Every entry in this file is a machine-learned estimate of what the listed functional would return, not a calculated or measured result. Some random noise has been added.

Next is a Sb–Ru defect pair (Sb_Ge–Ru_Si) in zincblende SiGe (F4̄3m, no. 216, modeled as an ordered alloy), where ML-predicted DFT-HSE06 puts the binding energy of the complex (neutral defects, energy released on pairing) at 1.4 eV.
The entry for the vacancy-centred In2Sn2V cluster in silicon-I (remark: all defects neutral) records the ML-predicted DFT-HSE06 total cluster binding energy as about 5.2 eV.
The binding energy Eb (energy cost of separating the pair) for neutral pair from neutral constituents for a F interstitial defect complexed with a Cr-on-Si substitution (F_{i}–Cr_{Si}) in zinc blende Si0.5Ge0.5 (F-43m, no. 216, an ordered alloy), according to ML-predicted DFT-HSE06, is about 1.8 eV.
This section concerns Sn at a site normally held by Si at the Ta2Si/SiGe(100) interface (remark: an idealized interface), whose interfacial segregation energy (energy at the preferred interface site, taking the semiconductor interior as zero) in ML-predicted DFT-r2SCAN is 0.5 eV.
The binding energy (neutral defects, isolated defects minus complex) obtained with ML-predicted DFT-HSE06 for a H–P defect pair (H_S–P_S) in tungstenite (WS₂) (#194) is 0.6 eV.
Estimated work of separation (relaxed, with the impurity staying on whichever surface gives the lower energy) for CrB-structured VB(101) coated with La(111), with 5.9 atoms of S per square nanometre at the boundary (remark: this method has passed no lab check, and failed one on pairs that react) (ML-predicted r2SCAN+rVV10): 1.91 J/m2.
ML-predicted DFT-r2SCAN | a single Fe interstitial at an interface site in the Mo3Si/Ge(111) stack (remark: an idealized interface) | segregation energy (negative when the best interface site is more stable than a site inside the semiconductor) | about -3.6 eV
What does ML-predicted DFT-r2SCAN give for the relaxed adhesion energy (work per area to split the interface, minimized over which surface keeps the impurity) of In(101) bonded to B-terminated aluminium diboride-structured TaB2(0001) with 2.7 atoms of Ti per square nanometre in between (remark: not checked against measurements)? 1.4 J/m2.
The ML-predicted DFT-HSE06 number for the binding energy (positive if they attract) (between neutral defects) of the Li-S pair (Li_Al–S_i) in alpha-aluminum(III) oxide is 4.1 eV.
The ML-predicted DFT-HSE06 value of the binding energy (positive if they attract) (between neutral defects) for interstitial Cu next to interstitial H in Cu2O (Pn-3m) is 1.42 eV.
ML-predicted DFT-r2SCAN separation energy per unit area (after relaxation, impurity kept on the side that minimizes the energy) for Sn(100) on Ga2O3(100) (β-gallia type) with H at a dose of 6.5e14 cm^-2 where the two meet (remark: not checked against measurements): 0.0 J/m2.
The ML-predicted DFT-HSE06 result for the binding energy Eb (neutral defects, isolated defects minus complex) of a nearest-neighbor Fe_Y–Sc_Y pair in cubic O₃Y₂ (Ia3̄) is 0.4 eV.
In ML-predicted DFT-HSE06, the complex binding energy (neutral pair from neutral constituents, positive = bound) associated with In on Cd's site next to interstitial Pd in zinc-blende CdTe (F-43m) is 1.07 eV.
For the W(110)/rutile-structured IrO2(100) stack with H impurities at 1.2e15 cm⁻² between the layers (remark: not checked against measurements), the relaxed film-substrate work of separation at the ML-predicted DFT-r2SCAN level of theory is about 2.7 J/m2.
If ML-predicted DFT-HSE06 is used for the P-Ag pair (P_C–Ag_i) in 3C-silicon carbide (F-43m), the resulting Eb (positive means attraction) for neutral pair from neutral constituents is about 0.95 eV.
This section concerns the vacancy-bismuth pair (V<sub>Si</sub>–Bi<sub>Si</sub>) in zinc blende SiC, whose E<sub>b</sub> for neutral defects (positive means attraction) in ML-predicted DFT-HSE06 is 1.8 eV.
